TlUH2Cl8 (space group P-1) by ML-r2SCAN+rVV10 shifted to the HSE06 gap → optical anisotropy Δn (589 nm) 0.102
AgGaSe2 (space group Pna21) by ML-r2SCAN shifted to the HSE06 gap → optical anisotropy Δn (589 nm) 0.062
C14H18O8 (space group P21) by ML-r2SCAN+rVV10 shifted to the HSE06 gap → optical anisotropy Δn (589 nm) 0.070
Ba9Cr3Fe3Mo2O23 (space group P21) by ML-r2SCAN+U shifted to the HSE06 gap → optical anisotropy Δn (589 nm) 0.222
NaMoH6 (space group P42/m) by ML-r2SCAN+U+rVV10 shifted to the HSE06 gap → optical anisotropy Δn (589 nm) 0.46
FrNF6 (space group R-3m) by ML-r2SCAN shifted to the HSE06 gap → optical anisotropy Δn (589 nm) 0.0049
Cs9RbScAg2Sb5 (space group P-3m1) by ML-r2SCAN+rVV10 shifted to the HSE06 gap → optical anisotropy Δn (589 nm) 0.82
Ba2LuRhO6 (space group R-3m) by ML-r2SCAN+U shifted to the HSE06 gap → optical anisotropy Δn (589 nm) 0.73
HfGeSeSO6 (space group P21/c) by ML-r2SCAN+rVV10 shifted to the HSE06 gap → optical anisotropy Δn (589 nm) 0.117
InHTe (space group P-6m2) by ML-r2SCAN shifted to the HSE06 gap → optical anisotropy Δn (589 nm) 0.66
RaH2SiP4O14 (space group P-1) by ML-r2SCAN shifted to the HSE06 gap → optical anisotropy Δn (589 nm) 0.035
Y2VO4(AsO4) (space group I-4m2) by ML-r2SCAN shifted to the HSE06 gap → optical anisotropy Δn (589 nm) 0.156
BaMgPF (space group P4/nmm) by ML-r2SCAN shifted to the HSE06 gap + spin-orbit coupling → optical anisotropy Δn (589 nm) 0.151
Rb3Y2LaS6 (space group C2/m) by ML-r2SCAN+rVV10 shifted to the HSE06 gap → optical anisotropy Δn (589 nm) 0.111
YBiSeO6 (space group P-31c) by ML-r2SCAN+U shifted to the HSE06 gap → optical anisotropy Δn (589 nm) 0.038
Rb2SrZnSb2 (space group P-4m2) by ML-r2SCAN+rVV10 shifted to the HSE06 gap → optical anisotropy Δn (589 nm) 0.27